Predictions of a model fitted to DFT for real and hypothetical materials.

When BiNi2AlO6 [Imma] is calculated with ML-r2SCAN meta-GGA, the bulk modulus is 173 GPa.
We ran ML-r²SCAN+rVV10 with HSE06 band edges on Pbcn Mo2C(101) on P63/mmc InSe(0001) (remark: this method failed a lab check) and found that its n-type Schottky barrier height is 0.53 eV.
When an Ag$_2$Cd$_2$Tl(0 0 1) slab [I4/mmm, No. 139] is calculated with ML-r2SCAN meta-GGA, the specific surface energy is 0.52 J m-2.
We ran ML-r2SCAN meta-GGA on the (11-20) surface of Zr18In2BiTe6N3 [R3m] and found that its work function Φ is 3.58 eV.
When Cd on the Ge site (Cd$_{\mathrm{Ge}}$) in Ag$_2$CdGeS$_4$ [I-4, No. 82] (in the growth that favours it most) is calculated with ML-r²SCAN with HSE06 band edges (remark: further charges may be stable), the formation energy for E$_F$ in the middle of the band gap is 1.78 eV.
We ran ML-r²SCAN with HSE06 band edges on Ag vacancy in AgGa2AsSe2 [I-4m2] (remark: further charges may be stable) and found that its (0/−) thermodynamic transition level above the valence band edge is 0.06 eV.
When the interface between NbGe$_2$ and β-Ga$_2$O$_3$ (-201) is calculated with ML-r2SCAN meta-GGA, the interface energy E$_{int}$ is 1.25 J m-2.
We ran ML-r²SCAN+rVV10 on La(001) on SnO2(110) (rutile structure) (remark: this method failed a lab check) and found that its interfacial cleavage energy is 3.71 J m-2.
We ran ML-r²SCAN+rVV10 on C$_6$H$_4$N$_{10}$S$_2$Zn [C2/c, No. 15] and found that its m$_e$* is 6.7 m_e.
We ran ML-r²SCAN with HSE06 band edges on Si on Cu's site in Cu2CdSiSe4 [P-42m] (in the growth that favours it most) (remark: further charges may be stable) and found that its formation energy for E$_F$ in the middle of the band gap is 2.41 eV.
We ran ML-r²SCAN+rVV10 with HSE06 band edges on NiSi$_2$ (110)/ML MoSi$_2$N$_4$ (remark: this method failed a lab check) and found that its n-type Schottky barrier height is 0.93 eV.
We ran ML-r²SCAN+rVV10 on amorphous Hf$_{0.47}$Si$_{0.23}$Ta$_{0.21}$La$_{0.09}$O$_{2.06}$ (remark: a learned potential made the glass) and found that its mass density is 7.08 g/cm^3.
We ran ML-r2SCAN meta-GGA on SrHg3Hf4O12 [Im-3] and found that its m$_h$* is 2.55 m_e.
When ClInNiO$_6$ [P4$_2$nm, No. 102] is calculated with ML-r2SCAN meta-GGA, the m$_e$* is 1.01 m_e.
We ran ML-r²SCAN+rVV10 on amorphous Si$_{0.47}$B$_{0.22}$Ti$_{0.22}$Ge$_{0.09}$O$_{1.89}$ (remark: a learned potential made the glass) and found that its mass density is 2.54 g/cm^3.
When the junction between LaGaO$_3$ and Ba$_{0.5}$Pb$_{0.5}$Hf$_{0.25}$Ti$_{0.75}$O$_3$ on a (001) SrTiO$_3$ substrate is calculated with an ML model of a dielectric-dependent hybrid + spin-orbit coupling (remark: this method failed a lab check), the valence band offset ΔE$_v$ (positive if lower in Ba$_{0.5}$Pb$_{0.5}$Hf$_{0.25}$Ti$_{0.75}$O$_3$) is -0.92 eV.
When a two-layer CuGa$_3$NH$_4$I slab is calculated with ML-r²SCAN+rVV10 (remark: this method failed a lab check), the reversible work of separation per unit interface area is 0.286 J m-2.
We ran ML-r2SCAN meta-GGA on amorphous Ta$_{0.67}$Si$_{0.21}$Ba$_{0.12}$O$_{2.21}$ (remark: a learned potential made the glass) and found that its ε$_s$ is 14.1.
We ran ML-r²SCAN+rVV10 on BiCuP$_2$Te$_6$ [R-3, No. 148] and found that its G-modulus is 11.8 GPa.
We ran ML-r²SCAN with hybrid band edges on an a-P$_{0.9}$Ga$_{0.1}$O$_{2.4}$/4H-SiC stack (remark: a learned potential made the glass; this method failed a lab check) and found that its conduction band offset (barrier for electrons) is 4.47 eV.
When the Re (0001)–Mg$_2$SiO$_4$ (100) interface is calculated with ML-r²SCAN+rVV10 (remark: this method failed a lab check), the interfacial cleavage energy is 1.05 J m-2.
We ran ML-r2SCAN meta-GGA on a BaO$_8$UZr$_2$(1 3 0) slab [Cmcm, No. 63] (from the bulk band edges) and found that its IP is 6.11 eV.
We ran an ML model of a learned potential on amorphous Te$_{0.45}$Si$_{0.34}$Ge$_{0.21}$ and found that its mass density is 4.46 g/cm^3.
We ran ML-r²SCAN+rVV10 on Pb3MgS4 [I4/mmm] and found that its m$_h$* is 0.193 m_e.
We ran ML-r2SCAN meta-GGA on CuO$_2$Tm [P2/c, No. 13] and found that its G-modulus is 40.8 GPa.
We ran ML-r2SCAN meta-GGA on Au$_2$CoIn [Fm-3m, No. 225] (remark: without LO-TO splitting) and found that its highest optical phonon frequency at Γ is 168 cm^-1.
When amorphous Hf$_{0.67}$Al$_{0.26}$Si$_{0.07}$O$_{1.87}$ is calculated with ML-r²SCAN with HSE06's shift (remark: a learned potential made the glass; this method failed a lab check), the estimated Tauc bandgap E$_g$ is 5.66 eV.
When amorphous As$_{0.53}$Te$_{0.35}$Sn$_{0.12}$ is calculated with ML-r²SCAN+rVV10 (remark: a learned potential made the glass), the ΔE$_f$ is 0.07 eV per atom.
When a neutral V vacancy in V6Te [P-1] (V-rich) is calculated with ML-r2SCAN meta-GGA, the ΔE$_f$ is 1.57 eV.
We ran ML-r²SCAN+rVV10 on the Zr (0001)–MoSi$_2$ (001) interface (remark: this method failed a lab check) and found that its interfacial cleavage energy is 4.31 J m-2.
We ran ML-r²SCAN+U on a learned potential's paths on diffusion of interstitial Mg in MgO$_{11}$TiW$_3$ [R3m, No. 160] (ion charge: 2, path: the easiest) and found that its migration energy is 1.05 eV.
When the Pd (111)–HfC (001) interface is calculated with ML-r²SCAN+rVV10 (remark: this method failed a lab check), the interfacial cleavage energy is 3.27 J m-2.